Calculated results with some random noise added

baddeleyite-type hafnium oxide, (W_Hf–Y_Hf) defect complex / approximate HSE06 / association energy (neutral pair from neutral constituents, isolated defects minus complex): 3.72 eV
α-quartz silica [#154], (Sn_Si–O_i) defect complex / approximate HSE06 / association energy (p-type limit, EF = Ev, isolated defects minus complex): 1.79 eV
monoclinic ZrO2 [P21/c], C on O's site next to Nb on Zr's site / approximate HSE06 (remark: the host may rearrange around C_O–Nb_Zr(+5); C_O–Nb_Zr(+5) may not be converged) / (5+/3+) defect level above the top of the valence band: 2.14 eV
3C-silicon carbide [#216], (C_Si–N_C) defect complex / approximate HSE06 / association energy (neutral pair from neutral constituents, isolated defects minus complex): 0.39 eV
GaN (gallium nitride), (In_Ga–Mg_Ga) defect complex / approximate HSE06 (remark: a level of In_Ga–Mg_Ga(0) may be missing) / association energy ((In_Ga–Mg_Ga)⁰ from In_Ga⁰ + Mg_Ga⁰, isolated defects minus complex): 0.18 eV
TaC (tantalum carbide) [#225], vacancy-mediated Si diffusion on the Ta sublattice, rock-salt / approximate r²SCAN (remark: The lowest form has the vacancy as far from the guest as the definition allows, so they may repel, and be kept together only by the definition) / 3D migration energy barrier Em: 4.54 eV
Si (silicon), (Ge_Si–P_Si) defect complex / approximate HSE06 / association energy (neutral pair from neutral constituents, isolated defects minus complex): -0.06 eV
zinc-blende InP [F-43m], Mg on In's site next to Zn on In's site / approximate HSE06 / association energy ((Mg_In–Zn_In)²⁻ from Mg_In⁻ + Zn_In⁻, isolated defects minus complex): -0.48 eV
cubic yttrium oxide [#206], (F_O–N_O) defect complex / approximate HSE06 / (+/0) defect level above the top of the valence band: 2.13 eV
LaAlO3 (lanthanum aluminate) [#167], W interstitial migration, rhombohedral, q = +2, unpaired electrons: 2 / approximate HSE06 (remark: If the spin changes on the way, to 0 unpaired electrons, the barrier in r2SCAN could be as low as 1.05 eV, or lower if opposite spins part; If the spin changes on the way, to 0 unpaired electrons, the barrier in HSE06 could be as low as 1.02 eV, or lower if opposite spins part) / migration energy barrier along the [1 2 -1] direction: 1.83 eV
GaAs (gallium arsenide), (In_Ga–Te_As) defect complex / approximate HSE06 / association energy (neutral pair from neutral constituents, isolated defects minus complex): -0.31 eV
monoclinic gallium oxide, (Hf_Ga–Li_Ga) defect complex / approximate HSE06 / association energy ((Hf_Ga–Li_Ga)⁻ from Hf_Ga⁺ + Li_Ga²⁻, isolated defects minus complex): 1.13 eV
HfSiO4 [I41/amd], La on Hf's site next to P on Si's site / approximate HSE06 / association energy ((La_Hf–P_Si)⁰ from La_Hf⁻ + P_Si⁺, isolated defects minus complex): 0.49 eV
Si2N2O [Cmc21], P on Si's site next to interstitial H / approximate HSE06 (remark: P_Si–H_i(+2) is lower with its parts further apart) / association energy ((P_Si–H_i)²⁺ from P_Si⁺ + H_i⁺, isolated defects minus complex): -0.86 eV
α-tin monoxide [#129], (F_O–F_O) defect complex / approximate HSE06 / association energy (n-type limit, EF = Ec, isolated defects minus complex): -0.07 eV
CaF2 (calcium fluoride) [#225], (Y_Ca–Y_Ca) defect complex / approximate HSE06 / association energy (Fermi level at the host's own trapped hole's level, isolated defects minus complex): -0.46 eV
ZnO (zinc oxide), (F_O–V_O) defect complex / approximate HSE06 / (3+/+) defect level above the top of the valence band: 1.14 eV
tetragonal SrTiO3 [I4/mcm], La on Sr's site next to Mg on Ti's site / approximate HSE06 (remark: sensitive to the host's soft mode; the perfect host can distort, which the reference lacks; the host may rearrange around Mg_Ti(0)) / association energy (neutral pair from neutral constituents, isolated defects minus complex): 2.06 eV
MgO (magnesium oxide), Br interstitial migration, q = -1 / approximate HSE06 / 3D migration energy barrier Em: 1.72 eV
diamond-cubic Ge [Fd-3m], In on Ge's site next to interstitial O / approximate HSE06 / association energy (neutral pair from neutral constituents, isolated defects minus complex): 0.34 eV
ordered Hf0.5Zr0.5O2 [#7], (Si_Hf–V_O) defect complex, an ordered alloy / approximate HSE06 / (0/-) defect level above the top of the valence band: 5.19 eV
tetragonal rutile tin dioxide, N_O / approximate HSE06 (remark: N_O(+5) can rearrange into a lower defect; N_O(+5) may not be converged; N_O(+4) may not be converged; the host may rearrange around N_O(+4); the host may rearrange around N_O(+5)) / (5+/4+) defect level above the top of the valence band: 0.53 eV
zinc-blende ZnS, (Na_Zn–H_i) defect complex / approximate HSE06 / association energy ((Na_Zn–H_i)⁰ from Na_Zn⁻ + H_i⁺, isolated defects minus complex): 0.86 eV
molybdenite (molybdenum disulfide) [#194], (Ta_Mo–V_Mo) defect complex / approximate HSE06 / association energy (EF = Ev + Eg/2, isolated defects minus complex): -0.22 eV
alpha-Al2O3 [R-3c], Cl on O's site next to Mg on Al's site / approximate HSE06 (remark: the host may rearrange around Cl_O(-1)) / association energy (n-type limit, EF = Ec, isolated defects minus complex): 0.16 eV
rutile TiO2 [P42/mnm], vacancy of O next to interstitial H / approximate HSE06 (remark: sensitive to the host's soft mode; the atom fills the vacancy) / association energy ((V_O–H_i)⁺ from V_O⁺ + H_i⁰, isolated defects minus complex): 0.6 eV
cubic indium oxide, (Mg_In–Sn_In) defect complex / approximate HSE06 / association energy (neutral pair from neutral constituents, isolated defects minus complex): 2.21 eV
AlN (aluminum nitride), (Sc_Al–N_i) defect complex / approximate HSE06 / (+/0) defect level below the bottom of the conduction band: 3.88 eV
Si3N4 (silicon nitride) [#176], Sb interstitial migration, β-phase, q = +1 / approximate HSE06 / migration energy barrier along the [0 0 1] direction: 0.06 eV
rutile germanium dioxide [#136], (N_O–H_i) defect complex / approximate HSE06 (remark: N_O–H_i(+6) can rearrange into a lower defect; N_O–H_i(+6) may not be converged; the host may rearrange around N_O–H_i(+6); N_O(+5) can rearrange into a lower defect; N_O(+5) may not be converged; the host may rearrange around N_O(+5)) / association energy ((N_O–H_i)⁶⁺ from N_O⁵⁺ + H_i⁺, isolated defects minus complex): -1.64 eV